Machine-learning estimates, not calculations

crystal & method & remark & result \\
\hline
sodium magnesium fluoride (101)/silver chloride (100) interface & ML-predicted r2SCAN+rVV10 & - & work of interfacial separation 0.72 J/m^2 \\
PdCoO2(0001)/silver(100) interface & ML-predicted r2SCAN+rVV10 & - & work of interfacial separation 3.21 J/m^2 \\
V3Ge(100)/Pd7Se4(110) interface & ML-predicted r2SCAN+rVV10 & - & work of interfacial separation 3.76 J/m^2 \\
terbium arsenide (100)/Cu2CdGeTe4(001) interface & ML-predicted r2SCAN+rVV10 & this method failed a lab check: work of separation & work of interfacial separation 0.67 J/m^2 \\
CuZn(110) on a ditantalum silicide (112) substrate & ML-predicted r2SCAN+rVV10 & this method has passed no lab check, and failed one on pairs that react & work of separation (WoS) 3.18 J/m^2 \\
rhenium(0001)/ScPt(111) interface & ML-predicted r2SCAN+rVV10 & - & work of interfacial separation 3.44 J/m^2 \\
iron platinum (100)/tantalum iridium telluride (001) interface & ML-predicted r2SCAN+rVV10 & - & work of interfacial separation 1.58 J/m^2 \\
ytterbium disilicide (11-20)/copper diselenide (010) interface & ML-predicted r2SCAN+rVV10 & - & work of interfacial separation 1.14 J/m^2 \\
AgCd2GaS4(100)/monoclinic gallium oxide (100) interface & ML-predicted r2SCAN+rVV10 & - & work of interfacial separation 0.45 J/m^2 \\
tungsten(110) on a lanthanum indate (100) substrate & ML-predicted r2SCAN+rVV10 & this method failed a lab check: a work of adhesion's change between two substrates & work of separation (WoS) 2.72 J/m^2 \\
tantalum dioxide (101)/nickel(100) interface & ML-predicted r2SCAN+rVV10 & - & work of interfacial separation 3.28 J/m^2 \\
disilicon dinitride oxide (010)/zinc antimonate (100) interface & ML-predicted r2SCAN+rVV10 & - & work of interfacial separation 3.33 J/m^2 \\
copper(111)/Sr3As4(010) interface & ML-predicted r2SCAN+rVV10 & this method failed a lab check: work of separation & work of interfacial separation 1.26 J/m^2 \\
strontium selenide (100)/zinc aluminate (100) interface & ML-predicted r2SCAN+rVV10 & - & work of interfacial separation 1.2 J/m^2 \\
molybdenum(110) on a Si-terminated ruthenium monosilicide (111) substrate & ML-predicted r2SCAN+rVV10 & this method has passed no lab check, and failed one on pairs that react & work of separation (WoS) 4.26 J/m^2 \\
platinum manganese (001)/Ti2InN(0001) interface & ML-predicted r2SCAN+rVV10 & - & work of interfacial separation 4.19 J/m^2 \\
TmIn3(110)/nickel(100) interface & ML-predicted r2SCAN+rVV10 & - & work of interfacial separation 2.99 J/m^2 \\
cesium chloride (110)/indium monoselenide (0001) (P6_3/mmc) interface & ML-predicted r2SCAN+rVV10 & - & work of interfacial separation 0.19 J/m^2 \\
NbBO4(100)/zinc silicon arsenide (101) interface & ML-predicted r2SCAN+rVV10 & - & work of interfacial separation 0.74 J/m^2 \\
cadmium(0001)/ruthenium(10-11) interface & ML-predicted r2SCAN+rVV10 & - & work of interfacial separation 2.88 J/m^2 \\
aluminum(001) on a titanium monosilicide (110) substrate & ML-predicted r2SCAN+rVV10 & this method has passed no lab check, and failed one on pairs that react & work of separation (WoS) 2.21 J/m^2 \\
R3m InSe(0001) on R-3m B6As(0001) & ML-predicted r2SCAN+rVV10 & - & work of interfacial separation 1.15 J/m^2 \\
Im-3m W(110) on Fd-3m HfMo2(100) & ML-predicted r2SCAN+rVV10 & - & work of interfacial separation 5.37 J/m^2 \\
HoTl(100)/lanthanum oxyfluoride (001) interface & ML-predicted r2SCAN+rVV10 & this method failed a lab check: work of separation & work of interfacial separation 1.55 J/m^2 \\